Estimates from a network trained on simulations for real and hypothetical materials (not calculations):

When an O-for-P substitution (OP) in Ca5Ga3Ge4P5 in I4/mmm, tetragonal is calculated with ML-HSE06 (remark: further charges may be stable), the (0/+1) thermodynamic transition level above the valence band edge is 0.54 eV.

When the Ti2CSb2 (01-13) surface in P-3m1, trigonal is calculated with ML-r²SCAN, the electron work function is 4.50 eV.

When the tetragonal BaTiO3(100)/Ca3GeO(121) interface, coincidence cell 2 is calculated with ML-r2SCAN+rVV10 with HSE06 band edges, the valence-band offset (BaTiO3 minus Ca3GeO) is -3.63 eV.

When a F-for-O substitution (FO) in TaSbO4 in Cc, monoclinic is calculated with an ML model of the study of a defect (r2SCAN, against HSE06's band edges) (remark: further charges may be stable), the defect formation enthalpy at mid-gap EF under the growth conditions most favourable to the defect is -0.08 eV.

We ran ML-r²SCAN on As as a dilute alloying solute in elemental ruthenium (Ru) in P63/mmc, hexagonal and found that its enthalpy of dissolution of the solute from its elemental form is 0.75 eV.

When Cd0.75Mg0.25S/CdS0.8125Se0.1875 on InP(001) is calculated with ML-HSE06 with spin–orbit coupling (remark: this method failed a lab check), the conduction-band offset (CdS0.8125Se0.1875 minus Cd0.75Mg0.25S) is -0.33 eV.

We ran ML-HSE06 on La3PdAg in C2/m, monoclinic and found that its predicted band gap Eg is 0.00 eV.

We ran ML-G0W0 with spin-orbit coupling on Fr3MoH8 in I-42m, tetragonal and found that its predicted band gap Eg is 3.43 eV.